Approximate values from a learned model for materials that may not exist

| Formula | Functional | Valence band offset ΔEv (positive if lower in CdSiAs2) [eV] |
|---|---|---|
| P4mm BaTiO3(100) on I-42d CdSiAs2(110) | ML-r2SCAN+rVV10 with HSE06 band edges | -2.49 |